Output of a DFT surrogate for possibly hypothetical materials:

When Sr3Ca2Ag5Sn5O5 (space group F-43m) is calculated with ML-r²SCAN, the density of states at the Fermi level is 0.145 per eV per atom.
We ran ML-r²SCAN on MnNiIrGa intermetallic (space group F$\bar{4}$3m) and found that its density of states at the Fermi level is 0.244 per eV per atom.
We ran ML-r²SCAN on Sc$_{2}$FeAl intermetallic (space group Pmma) and found that its density of states at the Fermi level is 0.615 per eV per atom.
We ran ML-r²SCAN on potassium plutonium osmium oxide (K$_{2}$PuOs$_{3}$O$_{12}$) (space group C2) and found that its density of states at the Fermi level is 0.307 per eV per atom.
When Ni$_{2}$Te$_{2}$SeS (space group I4mm) is calculated with ML-r²SCAN, the density of states at the Fermi level is 0.450 per eV per atom.
When PtZnSn$_{4}$ intermetallic (space group P4/mmm) is calculated with ML-r²SCAN, the density of states at the Fermi level is 0.376 per eV per atom.
When MgRh4Al3 (space group R-3m) is calculated with ML-r²SCAN, the density of states at the Fermi level is 0.161 per eV per atom.
We ran ML-r²SCAN on Al$_{9}$AgIn$_{2}$ intermetallic (space group P4/mmm) and found that its density of states at the Fermi level is 0.381 per eV per atom.
When La$_{2}$YPd$_{2}$ intermetallic (space group P4/mbm) is calculated with ML-r²SCAN, the density of states at the Fermi level is 0.98 per eV per atom.
We ran ML-r²SCAN on Zr$_{3}$Zn$_{4}$In$_{2}$ intermetallic (space group C2/m) and found that its density of states at the Fermi level is 0.399 per eV per atom.
We ran ML-r²SCAN on Sc$_{5}$ON$_{4}$ (space group I4/m) and found that its density of states at the Fermi level is 0.152 per eV per atom.
We ran ML-r²SCAN on Ba$_{4}$Ag intermetallic (space group Pm$\bar{3}$m) and found that its density of states at the Fermi level is 0.87 per eV per atom.
When Pd$_{6}$RuBi$_{2}$ intermetallic (space group Amm2) is calculated with ML-r²SCAN, the density of states at the Fermi level is 0.558 per eV per atom.
We ran ML-r²SCAN on Ba$_{6}$Zn$_{18}$Fe$_{2}$CoNiIr$_{2}$ (space group R$\bar{3}$m) and found that its density of states at the Fermi level is 0.413 per eV per atom.
When LiTi$_{2}$SiSnC$_{2}$ (space group Cmc2$_{1}$) is calculated with ML-r²SCAN, the density of states at the Fermi level is 0.268 per eV per atom.
We ran ML-r²SCAN on Ge$_{2}$AuZn$_{2}$ (space group C2/m) and found that its density of states at the Fermi level is 0.234 per eV per atom.
We ran ML-r2SCAN+rVV10 on In$_{2}$As$_{3}$P$_{3}$ (space group R3m) and found that its density of states at the Fermi level is 0.149 per eV per atom.
When MgFe$_{2}$Cu$_{9}$ intermetallic (space group P6/mmm) is calculated with ML-r²SCAN, the density of states at the Fermi level is 0.431 per eV per atom.
When HfTa$_{18}$Mn$_{4}$Tl$_{6}$Cr$_{3}$ (space group P$\bar{6}$m2) is calculated with ML-r²SCAN, the density of states at the Fermi level is 0.649 per eV per atom.
When YHfCu$_{6}$ intermetallic (space group P2/c) is calculated with ML-r²SCAN, the density of states at the Fermi level is 0.523 per eV per atom.
We ran ML-r²SCAN on Mg$_{2}$CuGa intermetallic (space group P2$_{1}$/m) and found that its density of states at the Fermi level is 0.297 per eV per atom.
When Mg$_{5}$Nb$_{12}$Al$_{2}$Mo$_{5}$ intermetallic (space group R$\bar{3}$) is calculated with ML-r²SCAN, the density of states at the Fermi level is 0.81 per eV per atom.
We ran ML-r²SCAN on palladium boride (Pd$_{3}$B) (space group Pnma) and found that its density of states at the Fermi level is 0.338 per eV per atom.
We ran ML-r²SCAN on PdPt$_{5}$Co$_{6}$ intermetallic (space group P2/m) and found that its density of states at the Fermi level is 0.664 per eV per atom.
When vanadium niobium germanide (V$_{12}$NbGe$_{3}$) (space group Pmmm) is calculated with ML-r²SCAN, the density of states at the Fermi level is 1.08 per eV per atom.
We ran ML-r²SCAN on La$_{6}$Ag$_{5}$Pt intermetallic (space group Immm) and found that its density of states at the Fermi level is 0.85 per eV per atom.
When rubidium hafnium oxide (Rb$_{9}$Hf$_{4}$O$_{3}$) (space group I23) is calculated with ML-r²SCAN, the density of states at the Fermi level is 0.404 per eV per atom.
When Ir$_{5}$GeAs (space group P4/mmm) is calculated with ML-r²SCAN, the density of states at the Fermi level is 0.594 per eV per atom.
When Mg7MnGa10Ag5 (space group P4/mmm) is calculated with ML-r²SCAN, the density of states at the Fermi level is 0.320 per eV per atom.
When CaRu6P4 (space group P-6m2) is calculated with ML-r²SCAN, the density of states at the Fermi level is 0.414 per eV per atom.
We ran ML-r²SCAN on LaRh5Cu7 (space group Imm2) and found that its density of states at the Fermi level is 0.681 per eV per atom.
When BaIrAl intermetallic (space group Pnma) is calculated with ML-r²SCAN, the density of states at the Fermi level is 0.494 per eV per atom.